Surrogate-model predictions

P4/mmm FePt(101) on P212121 BaGeO3(001) by estimated r²SCAN+rVV10 (remark: this method failed a lab check: work of separation) -> work of separation W_sep 0.84 J m⁻²
C2/m MnPS3(001) on Fm-3m Li2Te(111) by estimated r²SCAN+rVV10 -> work of separation W_sep 0.27 J m⁻²
Rb₂TeCl₆(110) deposited on Cu₂SiS₃(010) by estimated r²SCAN+rVV10 -> work of separation W_sep 0.42 J m⁻²
Fm-3m Th(100) on I4/mmm Ba2HfS4(001) by estimated r²SCAN+rVV10 (remark: this method failed a lab check: work of separation) -> work of separation W_sep 1.05 J m⁻²
Ta₂C(101̄0) deposited on V₅Si₃(100) by estimated r²SCAN+rVV10 -> work of separation W_sep 5.6 J m⁻²
Fm-3m Ni(100) on R-3c LaCuO3(01-12) by estimated r²SCAN+rVV10 -> work of separation W_sep 3.79 J m⁻²
TiSi(110) deposited on MgGeO₃(111̄) by estimated r²SCAN+rVV10 (remark: this method failed a lab check: work of separation) -> work of separation W_sep 1.67 J m⁻²
interface between Ga(010) and W5Si3-type W₅Si₃(101) by estimated r²SCAN+rVV10 (remark: this method has passed no lab check, and failed one on pairs that react) -> work of separation W_sep 2.97 J m⁻²
Bi₂Te₂S(0001) deposited on RbAgO(110) by estimated r²SCAN+rVV10 -> work of separation W_sep 0.35 J m⁻²
LuMg(110) deposited on tetragonal MoO₂(100) by estimated r²SCAN+rVV10 -> work of separation W_sep 3.09 J m⁻²
interface between Ca(001) and SiO₂(100) (rutile type) by estimated r²SCAN+rVV10 (remark: this method failed a lab check: a work of adhesion's change between two substrates) -> work of separation W_sep 0.86 J m⁻²
LaGa₂(101̄1) deposited on ScAlN₂(110) [wurtzite (10-10)] by estimated r²SCAN+rVV10 (remark: this method failed a lab check: work of separation) -> work of separation W_sep 1.51 J m⁻²
Ni(100) deposited on Ba₂ZnSb₂(010) by estimated r²SCAN+rVV10 (remark: this method failed a lab check: work of separation) -> work of separation W_sep 1.79 J m⁻²
ZnPtF₆(123̄2) deposited on rhombohedral Al₂O₃(0001) by estimated r²SCAN+rVV10 -> work of separation W_sep 0.9 J m⁻²
RhSi(100) deposited on NbAu₂(101̄0) by estimated r²SCAN+rVV10 -> work of separation W_sep 4.05 J m⁻²
TbN(100) deposited on ZnSnSb₂(110) by estimated r²SCAN+rVV10 -> work of separation W_sep 0.77 J m⁻²
Mo(110) on NiGe(210) (MnP structure) by estimated r²SCAN+rVV10 (remark: this method has passed no lab check, and failed one on pairs that react) -> work of separation W_sep 3.47 J m⁻²
P-43m Cu3NbS4(110) on Pnma NaMgF3(001) by estimated r²SCAN+rVV10 -> work of separation W_sep 0.66 J m⁻²
Mo₃B₂(110) deposited on CrSi₂(101̄0) by estimated r²SCAN+rVV10 (remark: this method failed a lab check: work of separation) -> work of separation W_sep 5.15 J m⁻²
ZnSnP₂(101) deposited on monoclinic Ga₂O₃(100) by estimated r²SCAN+rVV10 -> work of separation W_sep 0.39 J m⁻²
cubic TaN(100) deposited on La₂BiO₂(101) by estimated r²SCAN+rVV10 -> work of separation W_sep 1.29 J m⁻²
Co₂MnSi(110) deposited on CrB₄(101) by estimated r²SCAN+rVV10 -> work of separation W_sep 3.77 J m⁻²
ZnSb(010) deposited on CuGaTe₂(110) by estimated r²SCAN+rVV10 -> work of separation W_sep 0.59 J m⁻²
Cu₃Sn(100) deposited on CaGeN₂(100) by estimated r²SCAN+rVV10 (remark: this method failed a lab check: work of separation) -> work of separation W_sep 1.76 J m⁻²
interface between Sc(0001) and Al₂O₃(0001) (corundum type) by estimated r²SCAN+rVV10 (remark: this method failed a lab check: a work of adhesion's change between two substrates) -> work of separation W_sep 2.36 J m⁻²
Hf₂Te(001) deposited on Cu(100) by estimated r²SCAN+rVV10 -> work of separation W_sep 1.85 J m⁻²
I4/mmm HfH2(112) on Pn-3m SiC2N4(100) by estimated r²SCAN+rVV10 (remark: this method failed a lab check: work of separation) -> work of separation W_sep 2.23 J m⁻²
Ru(0001) deposited on In₆WO₁₂(0001) by estimated r²SCAN+rVV10 (remark: this method failed a lab check: work of separation) -> work of separation W_sep 1.65 J m⁻²
Ni₃Sn₄(100) deposited on PdCu₃(100) by estimated r²SCAN+rVV10 -> work of separation W_sep 2.86 J m⁻²
ScPt(110) deposited on MgB₂(101̄1) by estimated r²SCAN+rVV10 -> work of separation W_sep 2.45 J m⁻²
P63/mmc Ti3Al(0001) on C2/m NbTe2(20-1) by estimated r²SCAN+rVV10 -> work of separation W_sep 1.82 J m⁻²
K(100) deposited on FeS₂(100) by estimated r²SCAN+rVV10 (remark: this method failed a lab check: work of separation) -> work of separation W_sep 0.96 J m⁻²